{"formula": "NbO(PO4)", "sg": "Cc", "xc": "ML-DFT-r2SCAN", "highest thickness coupling coefficient k_t² [%]": 19.5}
{"formula": "HgIn4P4Te", "sg": "P1", "xc": "ML-r2SCAN+rVV10 and r2SCAN", "highest thickness coupling coefficient k_t² [%]": 0.4}
{"formula": "CdInPS", "sg": "R3m", "xc": "ML-r2SCAN+rVV10 and r2SCAN", "highest thickness coupling coefficient k_t² [%]": 0.4}
{"formula": "Se₆Y₂Zn₃", "sg": "No. 146", "xc": "ML-DFT-r2SCAN", "highest thickness coupling coefficient k_t² [%]": 0.3}
{"formula": "ordered CaYbAl₀.₅In₀.₅S₄", "sg": "No. 36", "xc": "ML-r2SCAN+rVV10 and r2SCAN", "highest thickness coupling coefficient k_t² [%]": 1.8}
{"formula": "Hf₂La₂O₇", "sg": "No. 36", "xc": "ML-DFT-r2SCAN", "highest thickness coupling coefficient k_t² [%]": 7.9}
{"formula": "H₄S₅Se₉Sn₆", "sg": "No. 9", "xc": "ML-DFT-r2SCAN", "highest thickness coupling coefficient k_t² [%]": 1.0}
{"formula": "Ni₂O₅", "sg": "No. 4", "xc": "ML-DFT-r2SCAN", "highest thickness coupling coefficient k_t² [%]": 2.8}
{"formula": "Cu₂Ga₂O₇Si", "sg": "No. 4", "xc": "ML-DFT-r2SCAN", "highest thickness coupling coefficient k_t² [%]": 0.6}
{"formula": "ordered ZnSnAs₁.₅P₀.₅", "sg": "No. 5", "xc": "ML-r2SCAN+rVV10 and r2SCAN", "highest thickness coupling coefficient k_t² [%]": 0.0}
{"formula": "Cd₃STe₂", "sg": "No. 156", "xc": "ML-r2SCAN+rVV10 and r2SCAN", "highest thickness coupling coefficient k_t² [%]": 0.7}
{"formula": "S₅Sb₂Si", "sg": "No. 5", "xc": "ML-r2SCAN+rVV10 and r2SCAN", "highest thickness coupling coefficient k_t² [%]": 12.4}
{"formula": "MgTe₃Zn₂", "sg": "No. 44", "xc": "ML-r2SCAN+rVV10 and r2SCAN", "highest thickness coupling coefficient k_t² [%]": 0.0}
{"formula": "CFMgO₃Rb", "sg": "No. 188", "xc": "ML-r2SCAN+U and HSE06", "highest thickness coupling coefficient k_t² [%]": 0.1}
{"formula": "CaGa₂O₆Zr", "sg": "No. 1", "xc": "ML-DFT-r2SCAN", "highest thickness coupling coefficient k_t² [%]": 1.9}
{"formula": "Bi₂MnS₆Sn", "sg": "No. 31", "xc": "ML-r2SCAN+rVV10 and r2SCAN", "highest thickness coupling coefficient k_t² [%]": 7.7}
{"formula": "CdIn2GeN4", "sg": "I-42m", "xc": "ML-DFT-r2SCAN", "highest thickness coupling coefficient k_t² [%]": 1.6}
{"formula": "Ag₂InO₆Sb", "sg": "No. 1", "xc": "ML-DFT-r2SCAN", "highest thickness coupling coefficient k_t² [%]": 2.4}
{"formula": "O₄SrZn₃", "sg": "No. 31", "xc": "ML-DFT-r2SCAN", "highest thickness coupling coefficient k_t² [%]": 10.3}
{"formula": "Al₂Te₆Zn₃", "sg": "No. 146", "xc": "ML-DFT-r2SCAN", "highest thickness coupling coefficient k_t² [%]": 0.2}
{"formula": "NH4V(NH3)O(BiO4)", "sg": "P21", "xc": "ML-r2SCAN+U+rVV10 and HSE06", "highest thickness coupling coefficient k_t² [%]": 5.9}
{"formula": "LaO₄SrV", "sg": "No. 107", "xc": "ML-r2SCAN+U and HSE06", "highest thickness coupling coefficient k_t² [%]": 0.8}
{"formula": "BeCd7Te8", "sg": "F-43m", "xc": "ML-r2SCAN+rVV10 and r2SCAN", "highest thickness coupling coefficient k_t² [%]": 0.1}
{"formula": "Cr₆O₁₂SSr₄", "sg": "No. 217", "xc": "ML-DFT-r2SCAN", "highest thickness coupling coefficient k_t² [%]": 1.0}
{"formula": "Au₂CaF₈", "sg": "No. 82", "xc": "ML-DFT-r2SCAN", "highest thickness coupling coefficient k_t² [%]": 0.2}
{"formula": "Mg₂Mo₄O₁₆ScTl", "sg": "No. 160", "xc": "ML-DFT-r2SCAN", "highest thickness coupling coefficient k_t² [%]": 0.6}
{"formula": "ordered Ba₀.₅Ca₀.₅YAl₃S₇", "sg": "No. 1", "xc": "ML-DFT-r2SCAN", "highest thickness coupling coefficient k_t² [%]": 2.7}
{"formula": "BaCaZnAs2", "sg": "P1", "xc": "ML-r2SCAN+rVV10 and r2SCAN", "highest thickness coupling coefficient k_t² [%]": 8.8}
{"formula": "O₈ThZr₃", "sg": "No. 1", "xc": "ML-DFT-r2SCAN", "highest thickness coupling coefficient k_t² [%]": 3.9}
{"formula": "Cu2HgBr4", "sg": "I-42m", "xc": "ML-r2SCAN+rVV10 and r2SCAN", "highest thickness coupling coefficient k_t² [%]": 3.2}
{"formula": "As₂MgSr₂", "sg": "No. 36", "xc": "ML-r2SCAN+rVV10 and r2SCAN", "highest thickness coupling coefficient k_t² [%]": 2.5}
{"formula": "BaTa7Ag21Te15Se14", "sg": "Pc", "xc": "ML-r2SCAN+rVV10 and r2SCAN", "highest thickness coupling coefficient k_t² [%]": 0.4}